{"formula": "Th₈Ga₁₆Sn₃Pd₂₁", "sg": "P6/mmm, #191", "xc": "ML-r²SCAN", "rigidity modulus [GPa]": 53}